The following values are all machine-learning estimates of the named functional's results, rather than calculations or measurements. Some random noise has been added.

In the case of Au(111) on Si-terminated X1 oxyorthosilicate-structured La2SiO5(010) with 11.3 atoms of H per square nanometre trapped beneath the film (remark: this method failed a lab check: a work of adhesion's change between two substrates), the relaxed separation work from ML-r²SCAN+rVV10 is 0.3 J/m^2.
Our ML-HSE06 estimate of the binding energy of the complex (positive if bound) for neutral pair from neutral constituents for substitutional Sb on the Ge site adjacent to substitutional Sc on the Ge site (Sb_Ge–Sc_Ge) in zinc blende SiGe (an ordered alloy) is 1.3 eV.
We report the ML-r²SCAN+rVV10 separation energy per unit area (after relaxation, impurity kept on the side that minimizes the energy) for CrB-structured VB(111) covered first with 5.7 N atoms per square nanometre and then with TiN(001) (remark: this method has passed no lab check, and failed one on pairs that react) as about 1.4 J/m^2.
Here the bulk-to-interface segregation energy for CoSi on Si(111) with the Ge_Si substitutional defect at the interface (remark: an idealized interface) is given by ML-r2SCAN as -0.3 eV.
ML-r2SCAN puts the dopant segregation energy (best interface site relative to the semiconductor interior, negative if the interface is preferred) for substitutional P at the junction of Lu and Si(111) (remark: an idealized interface) at about -1.18 eV.
Applied to an extra Co atom between lattice sites at the plane of contact between Zn (hcp) and Si(111) (remark: an idealized interface), ML-r2SCAN gives the interfacial segregation energy (energy at the preferred interface site, taking the semiconductor interior as zero) as -1.42 eV.
Checked the ML-HSE06 binding energy (isolated defects minus complex) for neutral defects for Cd incorporated on the Si sublattice complexed with interstitial Zr (Cd$_{\mathrm{Si}}$–Zr$_{\mathrm{i}}$) in zinc-blende Si$_{0.5}$Ge$_{0.5}$ (modeled as an ordered alloy) and got 2.09 eV.
Property: relaxed interfacial work of separation; system: the Mo(110)-on-X1 oxyorthosilicate-structured La2SiO5(-101) interface carrying B at 0.43 monolayer coverage (remark: not checked against measurements); ML-r2SCAN value: 0.7 J/m^2.
For a system consisting of B in an interstitial position neighboring Zn in an interstitial position in zinc-blende Si0.5Ge0.5 (alloy in an ordered configuration), the ML-HSE06 pair binding energy for neutral defects (positive means attraction) is 1.5 eV.
If you need the binding energy (positive if they attract) (between neutral defects) for Ca on Ge's site next to Pd on Si's site in zinc-blende SiGe (F-43m, an ordered alloy), ML-HSE06 gives 2.3 eV.
At the ML-HSE06 level, the trapping energy (energy released when the neutral cluster binds one more neutral interstitial) for an extra C atom between lattice sites added to a monovacancy with two Ga substituted in its first shell in silicon (Si) is 5.43 eV.
Going by ML-HSE06, the pair binding energy for neutral pair from neutral constituents (positive means attraction) for the Nb_B-W_B complex in c-BN should be 1.1 eV.
Entry for Pd at an interstitial site at the boundary between Ge(001) and a film of Re (hcp) (remark: an idealized interface): ML-r2SCAN interfacial dopant segregation energy = -1.6 eV.
According to ML-HSE06, the binding energy of the complex (positive means attraction) for neutral pair from neutral constituents for interstitial Ni next to interstitial Ni in rutile SnO2 (P42/mnm) equals about 0.3 eV.
When interstitial Hf bound to the dopant-decorated vacancy Zn3V in diamond cubic Si (Fd-3m) is treated with ML-HSE06, the interstitial trapping energy (energy before capture minus energy after, neutral charge states throughout) is 2.46 eV.
The ML-r2SCAN prediction for the relaxed separation work of the Cr(110)-on-anti-CdI2-structured Ta2C(0001) interface carrying Ti at a coverage of 0.62 ML (remark: not checked against measurements) is about 4.3 J/m^2.
